Estimated by a model fitted to DFT

wurtzite AlN, complex of substitutional Ge on the Al site and Se substituting for N at nearest-neighbour separation; ML-predicted HSE06 (remark: shallow levels aren't counted); transition level above valence band (+2/0): 3.79 eV
cubic BN, Sn on the B sublattice and the F_i defect on neighbouring sites; ML-estimated HSE06; energy released by the reaction Sn_B(+1) + F_i(+1) → Sn_B–F_i(+2): -0.24 eV
zinc-blende ZnSe, Ta-on-Zn substitution and one Y atom in place of a host Zn atom side by side; ML-predicted HSE06; binding energy (positive if they attract) (Ta_Zn(-1) + Y_Zn(+1) → Ta_Zn–Y_Zn(0)): 0.48 eV
BeO in P63mc, -1 state of the La_Be-V_Be pair, wurtzite; estimated HSE06; kinetic barrier to long-range diffusion: 2.61 eV